To the reader: each result here is what a machine-learned model estimates the named functional would give, not a calculation or measurement. Some random noise has been added.

Question: For the first-neighbour pair formed by Sc on the In sublattice and a vacant Ga site in InGaAs2, what is the neutral-pair binding energy (positive when the pair is more stable than its separate neutral parts) in estimated HSE06? Answer: about 0.14 eV.
Within estimated HSE06, the attachment energy (one extra neutral interstitial joining a neutral cluster, positive if bound) for the complex formed when a single Nb interstitial joins a vacancy decorated with one Mg on adjacent substitutional sites in germanium comes to about 2.57 eV.
Estimated trap binding energy (last interstitial only, all species neutral, positive if trapped) for the complex formed when an extra Ni atom between lattice sites joins a dopant-vacancy complex of composition Zn3V in Si (estimated HSE06): 1.4 eV.
Within the estimated r2SCAN approximation, the relaxed work of separation (cost per unit area of detaching the film, with the impurity on the more favourable face) for the interface between La(001) and wurtzite-type GaN(11-20) containing 7.9 atoms of B per square nanometre (remark: not checked against measurements) takes the value 1.84 J/m².
Turning to the complex formed when interstitial Co joins a vacant site bordered by one Sn in substitutional positions in Ge (Fd-3m), the estimated HSE06 interstitial detachment energy (cost of moving the added interstitial far from the cluster, all species neutral) amounts to 2.91 eV.
For one Sr atom in place of a host Si atom and the Sr_Si substitutional defect in adjacent positions in the SiGe, ordered as zinc blende (the real alloy is random) lattice (remark: all defects neutral), the defect-pair binding energy expected from estimated HSE06 is 1.7 eV.
Note on Pd(111) on A-type sesquioxide-type La2O3(0001) with 11.2 Cl atoms per square nanometre trapped beneath the film (remark: this method failed a lab check: a work of adhesion's change between two substrates): work of separation with estimated r2SCAN+rVV10 is 1.0 J/m².
Applied to the Hf interstitial trapped by a complex of one vacancy and one N on adjoining lattice sites in Si (remark: all defects neutral), estimated HSE06 gives the interstitial-to-cluster binding energy as about 4.9 eV.
In the case of the 1NN complex of Nb occupying one Si site with the Fe_Si substitutional defect in SiGe, ordered as zinc blende (the real alloy is random), the pair binding energy (neutral charge states, negative if unbound) from estimated HSE06 is about 1.56 eV.
Estimated r2SCAN solute segregation energy (energy with the dopant at its preferred interface site less that with it in the semiconductor) for a single Mo interstitial sitting between the Pd (fcc) film and the Ge(001) surface (remark: an idealized interface): -2.5 eV.
System: the interface between TiN(001) and fluorite-type ThO2(110) containing S at a dose of 8.3e14 cm^-2 (remark: not checked against measurements); functional: estimated r2SCAN; relaxed film-substrate work of separation: 0.1 J/m².
